Estimates, from a fitted model

SnTe0.5Se0.5 is described by an ML-estimated band-gap energy of 0.49 electron volts.

Sc5Si1.99Sb1.01 is described by an ML-estimated atomic volume of 20.8 Å³.

Y0.8Fe0.2O1.4H0.2 is described by an ML-estimated band-gap energy of 2.32 electron volts.

RbSn0.9Ge0.1AsS5 [P21/c] is described by an ML-estimated band-gap energy of 1.92 electron volts.

SrBrCl is described by an ML-estimated C33 of 66 GPa.

Ag0.99Au0.01 is described by an ML-estimated modulus of rigidity of 29.1 gigapascals.

CuSiF6 is described by an ML-estimated melting point of 727 kelvin.

Sr2FeReS6 is described by an ML-estimated bulk modulus of 52 GPa.

GdCu3H6Br3O6 [P-3m1] is described by an ML-estimated lattice parameter c of 4.566 Angstrom.

Eu3Nb3Bi3P2O20 is described by an ML-estimated band-gap energy of 1.98 electron volts.

Nb0.92P0.08GaO4 is described by an ML-estimated band-gap energy of 4.08 electron volts.

CsCS0.3O0.7N is described by an ML-estimated highest phonon frequency of 2304 cm^-1.